Estimates, from a fitted model

For each compound: ML-estimated band gap [electronvolts]; ML-estimated highest optical mode frequency [THz]
Sc4BrO4F3: 5.5 20.8
Cs4Na3Ho2Cl13: 7.0 8.39
H0.75K0.25CdAsO4: 4.1 47.3
Hg0.26Zn0.74Te: 1.3 5.64
SrMnH9: 2.7 63.3
Gd2MnCuO6: 1.3 19.2
B0.3Fe0.7N: 1.1 34.1
Sr2MnW0.3S0.7O6: 2.9 31.1
Ca3Ho5O12: 5.4 19.1
BiTeBr0.96Mg0.04: 0.60 5.17
KZnN: 1.3 15.2
KSnPSe4: 1.9 12.7
Ba3B0.3Sc0.7PO7: 5.0 33.8
In0.02Ga0.98As0.99P0.01: 1.4 9.03
Ba3O16Ta4Y2: 4.0 26.1
Fd-3m Ti2In2O7: 3.4 24.0
Mn3Fe4Ge6O24: 2.2 25.8
Al0.8Fe0.2O3Rh: 1.8 22.2
Cs0.1K0.9DyP4O12: 7.5 37.2
RbTbCl4: 6.3 7.79
Li3Sm2Sc2Br3O15: 4.5 24.7
Sr2BiFeO6: 1.8 20.4
Cs3Sc2As3Se7S2: 1.6 11.4
Mg2In2Se1.8Te0.2S3: 2.4 12.2